Properties predicted by machine learning (not simulated directly).

S (P3_121), S vacancy migration, path: the easiest / ML-HSE06 on a learned potential's paths / migration energy: 0.69 eV
La3GaO6 (Cmc2_1), O vacancy migration, ion charge: -2, path: the easiest / ML-r²SCAN on a learned potential's paths / migration energy: 0.64 eV
MgZrO3 (R3c), Mg vacancy migration, ion charge: 2, path: the easiest / ML-HSE06 on a learned potential's paths / migration energy: 2.59 eV
Mg24PN15 (C2), Mg migration by the vacancy mechanism, charge: 3, path: the easiest / ML-HSE06 on a learned potential's paths / migration energy: 0.93 eV
PtSnSi22O48 (C2/m), Pt hopping between interstitial positions, ion charge: 2, path: the easiest / ML-HSE06 on a learned potential's paths / migration energy: 1.97 eV
Ca2Ni2Mg (C2/c), Ca hopping between interstitial positions, path: the easiest / ML-r²SCAN on a learned potential's paths / migration energy: 0.18 eV
ZrO2 (P2_1/c), O vacancy migration, ion charge: -2, path: the easiest / ML-r²SCAN on a learned potential's paths / migration energy: 0.80 eV
ReO2 (P4_2/mnm), O vacancy migration, path: the easiest / ML-r²SCAN+U on a learned potential's paths / migration energy: 2.46 eV
MgZnS2 (P-4m2), Mg hopping between interstitial positions, ion charge: 2, path: the easiest / ML-HSE06 on a learned potential's paths / migration energy: 0.84 eV
CaScSe2 (R-3m), Sc vacancy migration, path: the easiest / ML-r²SCAN on a learned potential's paths / migration energy: 1.86 eV
EuMn2P2 (I4/mmm), Mn migration by the interstitial mechanism, path: the easiest / ML-r²SCAN on a learned potential's paths / migration energy: 0.79 eV
YbGa3Sb4 (P-43m), Yb hopping between interstitial positions, ion charge: 3, path: the easiest / ML-r²SCAN+rVV10 on a learned potential's paths / migration energy: 0.98 eV